Throughout this document, values are a machine-learned model's estimates of what the named functional would produce, not calculations or measurements. Some random noise has been added.

The ML-predicted HSE06 result for the binding energy (energy released when two neutral defects form a neutral pair) of a complex of Li substituting for Mo and a single S adatom at nearest-neighbour separation in monolayer MoS2 is about 1.6 eV.
With exchange and correlation described by ML-predicted HSE06, the complex binding energy (sum of the two neutral formation energies minus that of the neutral pair) for the 1NN complex of a single Au atom replacing Si with the Bi-on-C substitution in 4H-SiC is 3.5 eV.
ML-predicted HSE06 predicts the pairing energy (isolated neutral defects minus neutral pair, positive if bound) for Sn at a site normally held by Ge next to an interstitial F atom in germanium to be 1.0 eV.
The ML-predicted HSE06 number for the neutral-state binding energy of a defect pair in zinc-blende GaSb with the C-on-Ga substitution next to Te on the Sb sublattice is 0.7 eV.
The work of separation (relaxed, with the impurity staying on whichever surface gives the lower energy) that ML-predicted r2SCAN assigns to CoAl(110) deposited over a sheet density of 7.1e14 Mn atoms per cm² on V-ended aluminium diboride-type VB2(0001) (remark: not checked against measurements) is 3.6 J/m2.
Question: For Rh(111) deposited over P at 6.3 atoms per nm² on CoSi(001) (FeSi structure) (remark: not checked against measurements), what is the relaxed separation work (lower of the values for leaving the impurity on the film or on the substrate) in ML-predicted r2SCAN? Answer: 1.8 J/m2.
In ML-predicted HSE06, the total neutral-cluster binding energy associated with a monovacancy with one N and two In substituted in its first shell in Ge is 3.75 eV.
Turning to the CaGe2 (CaSi2 type)/Si(111) heterointerface hosting interstitial Li (remark: an idealized interface), the ML-predicted r2SCAN segregation energy amounts to -0.2 eV.
For a system consisting of the Al-on-Si substitution at an interface site in the ScNi2Ga/Si(111) stack (remark: an idealized interface), the ML-predicted r2SCAN interface segregation energy (referenced to the dopant inside the semiconductor, negative if the best interface site attracts it) is about -1.51 eV.
The short answer is that the ML-predicted HSE06 pairwise binding energy for Ba on a host lattice site as a nearest neighbour of substitutional Fe on the Si site in silicon (remark: all defects neutral) is 1.9 eV.
Estimated neutral complex binding energy for one Li atom in an interstitial position adjacent to the B_Ge substitutional defect in germanium (ML-predicted HSE06): 1.18 eV.
As for one Co atom in an interstitial position where Ni2Ge meets Si(110) (remark: an idealized interface), the segregation energy (dopant energy at the best interface site minus that inside the semiconductor) with ML-predicted r2SCAN comes out at -2.04 eV.
The ML-predicted r2SCAN dopant segregation energy (positive if the dopant prefers the semiconductor interior to every interface site) for a single Nb interstitial at the boundary between Si(001) and a film of La5Si3 (relaxed from COD 1531377) (remark: an idealized interface) is about -1.37 eV.
We consider H at an interstitial site and Br at a site normally held by O in adjacent positions in the α-quartz SiO2 lattice, for which the ML-predicted HSE06 defect binding energy (pair and separate parts all uncharged, positive means bound) is -0.3 eV.
